# Machine-learning estimates

| Compound | Symmetry | Case | Method | Remark | Result |
|---|---|---|---|---|---|
| ScAl3(100)/KLaTe2(0001) stack | - | - | ML-r2SCAN+rVV10 with HSE06 band edges | this method failed a lab check | electron barrier 1.97 eV |
| AlFeNb6 (110) | Pm-3 | - | ML-DFT (r2SCAN) | - | surface energy 2.56 J/m2 |
| P-3m1 Co2AlSi2(0001) on Pnma SrSnO3(010) | - | - | ML-r2SCAN+rVV10 | this method failed a lab check | work of separation 2.18 J/m² |
| Cl4I2Rb2Se | I4/m | - | ML-r2SCAN+rVV10 | - | formation energy -1.19 eV/atom |
| HfN5TiW3 | C2/m | - | ML-DFT (r2SCAN) | - | estimated band gap 0.00 eV |
| ML GaSe on a Ga(010) electrode | - | - | ML-r2SCAN+rVV10 with HSE06 band edges | this method failed a lab check | electron barrier 1.03 eV |
| Ca3MgSi8 | R32 | (10-14) surface | ML-DFT (r2SCAN) | - | work function 3.84 eV |
| β-(InxGa1−x)2O3 (x = 0.125)–β-Al1.25In0.25Ga0.5O3 heterointerface grown on β-Al0.5Ga1.5O3(001) | - | - | an ML model of a dielectric-dependent hybrid + SOC | this method failed a lab check | hole barrier from the first layer into the second 0.25 eV |